Surrogate-model predictions

P63/mmc BaAgSb (10-10) deposited on Fm-3m K2SnCl6 (110) | ML-estimated r²SCAN+rVV10 | W_sep 1.05 J/m²
P-3m1 Sm2O2Se (01-11) deposited on P4/nmm AgLaOS (001) | ML-estimated r²SCAN+rVV10 | W_sep 0.84 J/m²
Pbam Ti9Se2(010) on P2/c InTaO4(11-1) | ML-estimated r²SCAN+rVV10 (remark: this method failed a lab check: work of separation) | W_sep 2.17 J/m²
P6/mmm ThIr5 (10-10) deposited on C2/m Y2Si2O7 (010) | ML-estimated r²SCAN+rVV10 (remark: this method failed a lab check: work of separation) | W_sep 1.73 J/m²
Fm-3m Au (110) deposited on Cmcm Y3Ge4 (001) | ML-estimated r²SCAN+rVV10 | W_sep 2.67 J/m²
Fm-3m ErAs (100) deposited on P63/mmc Pt2Si3 (10-10) | ML-estimated r²SCAN+rVV10 | W_sep 1.5 J/m²
P-3m1 Ti2O (10-10) deposited on Pnma NdBO3 (011) | ML-estimated r²SCAN+rVV10 (remark: this method failed a lab check: work of separation) | W_sep 2.26 J/m²
P6/mmm YSi2 (11-20) deposited on R-3m PtTe (0001) | ML-estimated r²SCAN+rVV10 | W_sep 0.86 J/m²